Estimates, from a fitted model

# ML-estimated thermal conductivity [W/(m K)]; ML-estimated bulk modulus [GPa]; ML-estimated enthalpy of formation from the elements [eV/atom]; ML-estimated mean atomic volume [Å³]
YHSe2 | 2.9, 31, -1.34, 24
KCaPO4·H2O | 1.3, 47, -2.40, 12.0
Ag3SiP7 | 1.6, 72, -0.13, 19.0
GdZn2Ge2As5 | 2.3, 67, -0.45, 23
Zn0.97Ni0.03WO4 | 2.9, 160, -2.11, 11.1
Yb0.15Sc0.85BO3 | 9, 160, -3.36, 10.5
CsAg2Te3 | 6.2, 23, -0.46, 33
Cs2CdO2 | 1.0, 34, -1.34, 24
RbInTe0.3S1.7 | 0.8, 25, -1.09, 31
MnAg2SiSe4 | 0.42, 52, -0.49, 24
CrRu3Si | 8, 250, -0.28, 13.2
NdAgSeO | 1.7, 78, -2.10, 19.1
Rh10Cd7 | 39, 160, -0.09, 16.0
Zn0.51Be0.49Se | 9, 77, -0.90, 19.7
KSbTe2 | 0.80, 24, -0.56, 35
Cd3Tb2(SCl4)2 | 0.8, 34, -1.83, 25